At the ML-r2SCAN+rVV10 level, the bismuth gold telluride Bi2AuTe5 (R-3m, no. 166) shows a reflection dip wavelength λ_dip of 619 nm.
According to ML-r²SCAN, Mg3IrCu2 intermetallic (P-3m1, no. 164) has a reflection dip wavelength λ_dip of 519 nm.
According to ML-r²SCAN, the magnesium rhodium iridium carbide MgRh2IrC (P4/mmm, no. 123) has a reflection dip wavelength λ_dip of 518 nm.
According to ML-r²SCAN, Mo4GaZnAlTa4 (P1, no. 1) has a reflection dip wavelength λ_dip of 466 nm.
At the ML-r²SCAN level, Y12Al2Si12Ir9Au3 (P1) shows a reflection dip wavelength λ_dip of 550 nm.
According to ML-r²SCAN, Zn6Cu2GePt12 (P4/mmm, no. 123) has a reflection dip wavelength λ_dip of 558 nm.
At the ML-r²SCAN level, Cu2HfAl intermetallic (R3, no. 146) shows a reflection dip wavelength λ_dip of 473 nm.
At the ML-r²SCAN level, the hafnium lanthanum aluminum germanide Hf3La3AlGe2 (P-62m, no. 189) shows a reflection dip wavelength λ_dip of 502 nm.
According to ML-r²SCAN, SrTlB2O6 (R-3, no. 148) has a reflection dip wavelength λ_dip of 530 nm.
According to ML-r²SCAN, the calcium tantalum oxide Ca3Ta4O12 (Im-3, no. 204) has a reflection dip wavelength λ_dip of 587 nm.
According to ML-r2SCAN+rVV10, PbSe2 (lead diselenide) (I4/mcm, no. 140) has a reflection dip wavelength λ_dip of 581 nm.
At the ML-r²SCAN level, MnIrZn2 (P21/m) shows a reflection dip wavelength λ_dip of 524 nm.
At the ML-r²SCAN level, NdNiAl9 intermetallic (P63/mmc, no. 194) shows a reflection dip wavelength λ_dip of 495 nm.
According to ML-r²SCAN, ScInGa intermetallic (P4/nmm, no. 129) has a reflection dip wavelength λ_dip of 473 nm.
At the ML-r²SCAN level, TiPd3Sn intermetallic (Cmcm, no. 63) shows a reflection dip wavelength λ_dip of 523 nm.
At the ML-r²SCAN level, Ga3V4Sc15Sb2N16 (I4/mmm, no. 139) shows a reflection dip wavelength λ_dip of 562 nm.